1. CaPd₃GaAs [Cmcm]: ML-r²SCAN interband ε2 (0.75 eV) 36.5
2. VPtCd2 [P4/mmm]: ML-r²SCAN interband ε2 (0.75 eV) 33.6
3. La₂Ge₆Bi [C2/m]: ML-r²SCAN interband ε2 (0.75 eV) 43.6
4. HfScSnIr [R3̄m]: ML-r²SCAN interband ε2 (0.75 eV) 26.6
5. PdGe₃Zr₃ [P3̄1m]: ML-r²SCAN interband ε2 (0.75 eV) 40.5
6. Mg3Ta6Mn7N6 [Cmm2]: ML-r²SCAN interband ε2 (0.75 eV) 35.7
7. Tb4Ti2NiAs6Rh7 [Cmm2]: ML-r²SCAN interband ε2 (0.75 eV) 27.7
8. Y5ScSn2B4C [Pm]: ML-r²SCAN interband ε2 (0.75 eV) 21.0
9. Sc2CuGa2 [C2/m]: ML-r²SCAN interband ε2 (0.75 eV) 49.5
10. Ba₅MgAu₂ [I4/mcm]: ML-r²SCAN interband ε2 (0.75 eV) 43.3
11. Hf₁₀Sc₃U₂PtC₁₃ [Cmc2₁]: ML-r²SCAN interband ε2 (0.75 eV) 33.9
12. PdTi₆Al [P4/nbm]: ML-r²SCAN interband ε2 (0.75 eV) 64
13. Sc₅VZnCoIr₂ [P4/mmm]: ML-r²SCAN interband ε2 (0.75 eV) 41.5
14. Ba₂Y₆Al₁₉Ga₃Si₃N [P4̄m2]: ML-r²SCAN interband ε2 (0.75 eV) 45.9
15. PuMnGe [Pnma]: ML-r²SCAN interband ε2 (0.75 eV) 28.3
16. Zn2PtInC [P4/mmm]: ML-r²SCAN interband ε2 (0.75 eV) 15.7